Task: estimate the ML-r²SCAN+rVV10 with HSE06 band edges result for a Te vacancy defect in Np3TeBr7 [P3m1, No. 156] (in the growth that favours it most) (remark: further charges may be stable).
Answer: defect formation energy of the 0 charge state for E_F at the valence band edge 2.0 eV